Estimates for ideal, clean interfaces

Calculations on I41/amd YSi2(001) on I-43m Ca4Al6O13(100) with ML-estimated r²SCAN+rVV10 (remark: this method failed a lab check: work of separation) yield a W_sep of 0.73 J/m^2.